Cu4Ga20.44S0.56 — ML-estimated Debye temperature: 374 kelvin